# ML estimates for known or invented materials (not first-principles results)

When YIr2 on a c-BN(110) substrate is calculated with ML-r2SCAN with HSE06 band edges (remark: this method failed a lab check), the barrier height Φ_Bn is 2.45 eV. We ran ML-r2SCAN with HSE06 band edges on Er5Si3 on Si(110) (remark: this method failed a lab check; 4f levels left out) and found that its barrier height Φ_Bn is 0.36 eV. We ran ML-r2SCAN with HSE06 band edges on TiPdGe on β-Ga2O3(100) (remark: this method failed a lab check) and found that its barrier height Φ_Bn is 0.20 eV. When La3S4 on GaN(000-1) is calculated with ML-r2SCAN with HSE06 band edges (remark: this method failed a lab check), the barrier height Φ_Bn is 1.03 eV. We ran ML-r2SCAN with HSE06 band edges on SrGe on an InAlAs2(001) substrate (remark: this method failed a lab check) and found that its barrier height Φ_Bn is 0.24 eV. We ran ML-r2SCAN with HSE06 band edges on LaSi on an α-Ga2O3(0001) substrate (remark: this method failed a lab check) and found that its barrier height Φ_Bn is -0.01 eV. We ran ML-r2SCAN with HSE06 band edges on LaS on an AlN(10-10) substrate (remark: this method failed a lab check) and found that its barrier height Φ_Bn is 2.06 eV. We ran ML-r2SCAN with HSE06 band edges on NbN on an AlSb(001) substrate (remark: this method failed a lab check) and found that its barrier height Φ_Bn is 1.13 eV.